Machine-learning estimates, not calculations

interface between RuAl (110) and Y2SiO5 (−111) | surrogate r2SCAN+rVV10 (remark: this method failed a lab check: a work of adhesion's change between two substrates) | work of separation (WoS): 1.22 J m-2
interface between Pd (001) and ZnTiO3 (0001) | surrogate r2SCAN+rVV10 (remark: this method failed a lab check: a work of adhesion's change between two substrates) | work of separation (WoS): 1.26 J m-2
RuIn3 (001)/IrAs3 (110) stack | surrogate r2SCAN+rVV10 | work of interfacial separation: 2.04 J m-2
P63/mmc Ti2AlN(0001) on Im-3m Ir3Ge7(110) | surrogate r2SCAN+rVV10 | work of interfacial separation: 4.3 J m-2